Estimates, from a fitted model

Columns: ML-estimated volume per atom [Å³]; ML-estimated Debye temperature [K]; ML-estimated heat conductivity [W/mK]; ML-estimated enthalpy of formation from the elements [eV/atom]; ML-estimated highest optical phonon frequency [cm-1]
LuMg0.18Fe0.82O3: 11.39 450 4.5 -2.90 690
La5O4(SO3)2I3: 19.64 260 2.2 -2.84 940
AgLi2PO4: 11.08 410 1.7 -2.20 1100
RbMn2N2 [No. 139]: 16.08 320 4.5 -0.41 670
Ag2B2As5: 18.02 240 2.5 0.03 720
HoGeCu2: 16.45 310 22 -0.53 220
Ga2Mo4Rh2W: 14.86 370 14 -0.25 290
Dy0.03Tm0.97MoGe: 19.17 300 5.7 -0.61 280